Surrogate-model predictions (not first-principles results).

With ML-DFT-r2SCAN, we obtain for SbZn₂Sn [P4/mmm] a mean interband ε2 from 800 to 2500 nm of 36.9.
With ML-DFT-r2SCAN, we obtain for Li₄Ca₃MgSi₄H₂₄ [P2] a predicted least direct gap with spin-orbit coupling of 2.93 eV.
With ML-DFT-r2SCAN, we obtain for NdSrSb [P6₃mc] a colour CIELAB (L*) of 62.8.
With ML-DFT-HSE06, we obtain for a neutral O vacancy in AgZn2GaO4 [I-42m] a change of the net moment by a vacancy of -0.005 μB.
Calculations on La8Fe2Si [C2/m] with ML-DFT-r2SCAN yield a lowest plasmon of 11.1 eV.
With ML-DFT-r2SCAN, we obtain for AuSeO4 [P21/c] (at 300 K) a lattice thermal conductivity in 100 nm grains of 1.50 W/(m K).
With ML-DFT-r2SCAN, we obtain for Y2FeMg8 [P4/mmm] a largest spin moment within a sphere of 2.77 μB.
With ML-r²SCAN shifted to the HSE06 gap, we obtain for As4O4Se3 [Amm2] an onset of direct absorption at 1 per μm of 2.51 eV.